Task: estimate the ML-r2SCAN+rVV10 result for Ba2SnSbTe5 in Cmc21.
Answer: formation energy from the elements -1.02 eV per atom

Q: What does ML-r2SCAN+rVV10 give for the (100) surface of Cu2ZrSe2S in C2/m (from the bulk band edges)?
A: The ionisation energy is 4.98 eV.

Task: estimate the ML-hybrid DFT (HSE06) result for the (100) Ca2AlGeP surface in P21/m (from the bulk band edges).
Answer: ionisation energy 3.12 eV

Task: estimate the ML-hybrid DFT (HSE06) result for K3RbMnI6 in C2/m.
Answer: estimated bandgap energy 4.31 eV